Within ML-r2SCAN with hybrid band edges, a film of amorphous Ti₀.₈Hf₀.₂O₁.₄₅N₀.₃₆ on 1L-WS₂ (remark: a learned potential made the glass; this method failed a lab check) is found to have a conduction-edge offset (barrier for electrons) of 0.11 eV. Within ML-r2SCAN with hybrid band edges, after melting in r2SCAN, a film of amorphous Ti₀.₆Al₀.₄O₁.₈ on Si (remark: this method failed a lab check) is found to have a conduction-edge offset (barrier for electrons) of 0.33 eV.